These calculated values have been blurred a little, so none is exact

Crystal & Symmetry & System & Theory & Remark & Result \\
\hline
α-Al2O3 & R-3c & Mg_Al-Y_Al complex & approximate HSE06 & - & charge-conserving binding energy for Mg_Al(+1) + Y_Al(+1) → Mg_Al–Y_Al(+2) 0.43 eV \\
quartz (SiO2) & P3221 & hydrogen atom at an interstitial site beside a hydrogen atom at an interstitial site & approximate HSE06 & H_i–H_i(+2) is lower with its parts further apart & association energy for H_i(+1) + H_i(+1) → H_i–H_i(+2) -0.99 eV \\